Output of a DFT surrogate for real and hypothetical materials (not first-principles results)

- CdZn2S3 (space group Cc), Pr on Cd's site: ML-HSE06 (remark: further charges may be stable; 4f levels left out) (+1/0) CTL above the VBM 2.81 eV